Q: What does ML-r²SCAN+rVV10 give for LaOF(101) [P4/nmm] grown on La2Si2O7(001) [P21/c], fit 2 (remark: this method failed a lab check)?
A: The work of separation is 1.28 J/m^2.

Task: estimate the ML-HSE06 + spin-orbit coupling result for the Ga0.375In0.625P–AlP0.0625As0.9375 heterointerface, pseudomorphic on GaAs(001) (remark: this method failed a lab check).
Answer: VBO (first layer relative to the second layer) 0.15 eV

Task: estimate the ML-r²SCAN+rVV10 result for Fm-3m NbN(100) on Fm-3m SrF2(111) (remark: this method failed a lab check).
Answer: work of separation 0.72 J/m^2

Task: estimate the ML-r2SCAN result for cobalt monoarsenide (space group Cm).
Answer: Drude plasma energy ħΩ_p 3.31 eV

Task: estimate the ML-r²SCAN+rVV10 result for amorphous Hf–B–C (5 at.% Hf, 16 at.% B and 79 at.% C, ρ = 2.995 g/cm³) (remark: a learned potential made the glass).
Answer: Young modulus 568 GPa

Task: estimate the ML-PBEsol result for MnCr2GaSiBPt2 (space group P-3m1).
Answer: bulk resistivity at room temperature 72 uOhm cm

Q: What does ML-r2SCAN give for largely disordered TiHf on amorphous HfSiO4 with 2 O/nm² between them (remark: a learned potential made the glass; this method failed a lab check)?
A: The effective work function (EWF) is 3.86 eV.

Q: What does ML-r2SCAN give for Ti5Co6Ga (space group Immm)?
A: The Drude plasma energy ħΩ_p is 2.79 eV.

Q: What does ML-r²SCAN+rVV10 give for Cd4Sb2Se7 (space group P1)?
A: The electron band mass is 0.55 m0.

Task: estimate the ML-r²SCAN+U+rVV10 result for Pb2MnBr6 (space group C2/m).
Answer: mh* 1.83 m0

Task: estimate the ML-r²SCAN+rVV10 result for amorphous Ca77Mg23 oxide (remark: a learned potential made the glass).
Answer: Young modulus 76 GPa

Q: What does ML-r2SCAN give for Sc4PtCu7 (space group P-3m1)?
A: The enthalpy of formation is -0.35 eV atom⁻¹.